At the ML-HSE06 + spin-orbit coupling level, an InₓGa₁₋ₓAs (x = 0.4375)/MgS₁₋ₓSeₓ (x = 0.6875) heterostructure on GaSb(110) shows a predicted energy gap of In₀.₄₃₇₅Ga₀.₅₆₂₅As of 0.226 eV.
At the ML-HSE06 + spin-orbit coupling level, an InₓAl₁₋ₓP (x = 0.8125)/InₓAl₁₋ₓAs (x = 0.375) heterostructure on GaAs(001) shows a predicted energy gap of In₀.₈₁₂₅Al₀.₁₈₇₅P of 1.87 eV.
According to ML-HSE06 + spin-orbit coupling, In0.375Ga0.625As0.8125Sb0.1875/InP on InP(001) has a predicted energy gap of In₀.₃₇₅Ga₀.₆₂₅As₀.₈₁₂₅Sb₀.₁₈₇₅ of 0.482 eV.
According to ML-HSE06 + spin-orbit coupling, an InₓGa₁₋ₓAs (x = 0.8125)/In₀.₉₃₇₅Al₀.₀₆₂₅As₀.₆₈₇₅Sb₀.₃₁₂₅ heterostructure on In₀.₁₈₇₅Al₀.₈₁₂₅Sb(001) has a predicted energy gap of In₀.₈₁₂₅Ga₀.₁₈₇₅As of 0.147 eV.